formula & symmetry & system & functional & remark & result \\
\hline
glassy Ge–Te–Se (19 at.% Ge, 17 at.% Te and 64 at.% Se) & - & - & ML-r²SCAN+rVV10 & a learned potential made the glass & formation energy -0.08 eV/atom \\
W₃Cr & Immm, no. 71 & - & ML-DFT (r2SCAN) & - & plasma frequency 5.98 eV \\
Ag₂SnHgTe₄PbS & P1̄, no. 2 & - & ML-r²SCAN+rVV10 & - & shear modulus 12.5 GPa \\
Ag₅LuBa₂Se₆ & C2/m, no. 12 & - & ML-DFT (r2SCAN) & - & mean electron mass 0.37 m_e \\
MgSb₆S₈I₄ & P1̄, no. 2 & - & ML-DFT (r2SCAN) & - & electronic permittivity by r2SCAN 8.5 \\
glassy In–Ag–As–Se (26 at.% In, 5 at.% Ag, 22 at.% As and 47 at.% Se) & - & - & ML-r²SCAN+rVV10 & a learned potential made the glass & formation energy -0.31 eV/atom \\
Cu₅Si₂ & C2/m, no. 12 & - & ML-DFT (r2SCAN) & - & energy of formation 0.01 eV/atom \\
CrTe7O16 & P1 & (1-11) surface & ML-DFT (r2SCAN) & - & surface energy 0.48 J/m2 \\